Estimated by a model fitted to DFT

Formula, Functional, Work per unit area to separate the interface into two free surfaces [J/m2]
monoclinic MoO₂(100)/cubic Rh₂P(110), ML-predicted r²SCAN+rVV10, 1.5